# Neural-network predictions for materials that may not exist

Within ML-HSE06 with spin–orbit coupling, the Zn0.875Mg0.125Se–Si0.3125Ge0.6875 heterointerface, strained to Ge (110) is found to have an estimated band gap Eg of Si0.3125Ge0.6875 of 0.89 eV. the Ge0.9375Sn0.0625–Al0.5625Ga0.4375As heterointerface, strained to Si0.5Ge0.5 (001) was studied in ML-HSE06 with spin–orbit coupling, where its estimated band gap Eg of Al0.5625Ga0.4375As equals 1.73 eV. the InAs–In0.625Ga0.375P heterointerface, strained to In0.875Al0.125As (001) was studied in ML-HSE06 with spin–orbit coupling, where its estimated band gap Eg of In0.625Ga0.375P equals 0.87 eV. the InAs–In0.25Al0.6875Ga0.0625As heterointerface, strained to InP (001) was studied in ML-HSE06 with spin–orbit coupling, where its estimated band gap Eg of In0.25Al0.6875Ga0.0625As equals 1.69 eV. Within ML-HSE06 with spin–orbit coupling, the In0.1875Ga0.8125As0.6875Sb0.3125–MgS0.3125Se0.4375Te0.25 heterointerface, strained to InP (001) is found to have an estimated band gap Eg of MgS0.3125Se0.4375Te0.25 of 2.88 eV. the GaP0.375Sb0.625–Al0.5Ga0.5As0.5P0.5 heterointerface, strained to Ge (110) was studied in ML-HSE06 with spin–orbit coupling, where its estimated band gap Eg of Al0.5Ga0.5As0.5P0.5 equals 1.99 eV. Within ML-HSE06 with spin–orbit coupling, Ge/Hg0.5Zn0.5S on Ge(110) is found to have an estimated band gap Eg of Hg0.5Zn0.5S of 1.58 eV. Within ML-HSE06 with spin–orbit coupling, the In0.375Al0.5625Ga0.0625N–Al0.0625Ga0.9375N heterointerface, strained to ZnO (0001) is found to have an estimated band gap Eg of Al0.0625Ga0.9375N of 3.20 eV. Within ML-HSE06 with spin–orbit coupling, the In0.5Al0.5As–Zn0.4375Cd0.5625S0.6875Te0.3125 heterointerface, strained to InAs (110) is found to have an estimated band gap Eg of Zn0.4375Cd0.5625S0.6875Te0.3125 of 1.14 eV. the AlAs0.8125P0.1875–GaP heterointerface, strained to GaAs (001) was studied in ML-HSE06 with spin–orbit coupling, where its estimated band gap Eg of GaP equals 1.55 eV. Within ML-HSE06 with spin–orbit coupling, InP/ZnS0.25Te0.75 on InP(001) is found to have an estimated band gap Eg of ZnS0.25Te0.75 of 1.80 eV. Within ML-HSE06 with spin–orbit coupling, the In0.5Ga0.5Sb–AlAs0.25Sb0.75 heterointerface, strained to GaSb (001) is found to have an estimated band gap Eg of AlAs0.25Sb0.75 of 1.39 eV.